{"formula": "Bi3Ru on amorphous ZrO2", "xc": "ML-r²SCAN", "remark": "a learned potential made the glass", "unrelaxed work of separation [J/m²]": 0.12}
{"formula": "Y₀.₉Zr₀.₁O₁.₅₅/silicon insulator-semiconductor interface", "xc": "ML-r2SCAN with hybrid band edges", "remark": "a learned potential made the glass; this method failed a lab check", "electron barrier [eV]": 1.63}
{"formula": "Ca₁₅Si₂GeP₆", "sg": "Cmce, no. 64", "xc": "ML-r²SCAN", "static dielectric constant": 18.5}
{"formula": "Cs₅AgP₂", "sg": "P6₃/mmc, no. 194", "case": "neutral missing silver atom (V_Ag), Ag-rich", "xc": "ML-r2SCAN+rVV10", "formation energy [eV]": 1.23}
{"formula": "Y₂Mg₂Nb₅V₃F₃", "sg": "P3m1, no. 156", "xc": "ML-r²SCAN", "formation energy [eV/atom]": -0.97}
{"formula": "P2₁/m zirconium triselenide (001)/I4̄ zinc aluminum telluride (100) heterointerface", "xc": "ML-r2SCAN+rVV10 with HSE06 band edges", "valence offset (film less substrate) [eV]": 0.54}
{"formula": "SrGa₂N₂", "sg": "P2/m, no. 10", "case": "(210) facet, from the bulk band edges", "xc": "ML-r²SCAN", "ionization energy [eV]": 3.04}
{"formula": "two-layer NbFeTe₄", "xc": "ML-r2SCAN+rVV10", "remark": "this method failed a lab check", "work of separation [J/m²]": 0.365}
{"formula": "iron(110) in contact with yttrium orthoaluminate (100) (orthorhombic perovskite structure)", "xc": "ML-r2SCAN+rVV10 with HSE06 band edges", "electron barrier [eV]": 3.04}
{"formula": "amorphous SiO2/HfO2 with an oxide layer of 50% Tc and 50% Zr", "xc": "ML-r²SCAN", "remark": "a learned potential made the glass; this method failed a lab check; the HfO2 is largely crystalline", "threshold shift [V]": -0.204}
{"formula": "Zr3In on Ge(111)", "xc": "ML-r2SCAN with HSE06 band edges", "remark": "this method failed a lab check", "electron barrier [eV]": 0.46}
{"formula": "Ti₃V electrode on alumina, interfacial oxygen 4.5 nm⁻²", "xc": "ML-r²SCAN", "remark": "a learned potential made the glass", "unrelaxed work of separation [J/m²]": 2.93}
{"formula": "Pmn21 Cu2MgSiS4(010) on P2/c ScTaO4(110)", "xc": "ML-r2SCAN+rVV10 with HSE06 band edges", "valence offset (film less substrate) [eV]": 2.77}
{"formula": "Cs₅Na₂Pb₂Br₁₁", "sg": "I4/mcm, no. 140", "case": "(001) facet", "xc": "ML-r2SCAN+rVV10", "ionization energy [eV]": 5.61}
{"formula": "Pd₃B/CdZnTe₂(110) contact", "xc": "ML-r²SCAN", "interface energy [J/m²]": 0.54}
{"formula": "Y₇GaNb₈O₃₂", "sg": "P1, no. 1", "xc": "ML-r²SCAN", "electronic permittivity": 4.61}
{"formula": "Co-Fe-B glass (27 at.% Fe and 13 at.% B, balance Co)", "xc": "ML-r²SCAN", "remark": "a learned potential made the glass", "density [g/cm³]": 8.20}
{"formula": "gallium(010) in contact with tellurium dioxide (101) (paratellurite structure)", "xc": "ML-r2SCAN+rVV10", "remark": "this method failed a lab check", "work of separation [J/m²]": 0.90}
{"formula": "amorphous Zr-Te-O (cation ratio Zr:Te = 68:32)", "xc": "ML-r2SCAN+rVV10", "remark": "a learned potential made the glass", "density [g/cm³]": 5.38}
{"formula": "Pr3NbO7", "sg": "P-1", "case": "(1-11) surface", "xc": "ML-r2SCAN+rVV10", "remark": "4f levels left out", "ionization energy [eV]": 6.07}
{"formula": "CaSnAs2", "sg": "R3", "xc": "ML-r2SCAN+rVV10", "mean lattice thermal conductivity with one isotope of each element at 300 K by the Boltzmann equation in r2SCAN [W/(m K)]": 1.23}
{"formula": "columbite magnesium metaniobate", "case": "magnesium-site aluminum (Al_Mg)", "xc": "ML-r2SCAN with HSE06 band edges", "remark": "further charges may be stable", "transition level above valence band (+1/0) [eV]": 4.30}
{"formula": "NaCaBe₃B₃N₆", "sg": "R3, no. 146", "case": "antisite calcium on the boron sublattice (Ca_B)", "xc": "ML-HSE", "remark": "further charges may be stable", "transition level above valence band (+1/0) [eV]": 1.14}
{"formula": "Cu2ZnSnS4", "sg": "Pmn21", "case": "N on S's site, in the growth that favours it most", "xc": "ML-r2SCAN with HSE06 band edges", "remark": "further charges may be stable", "formation energy with Fermi level in mid gap [eV]": 2.70}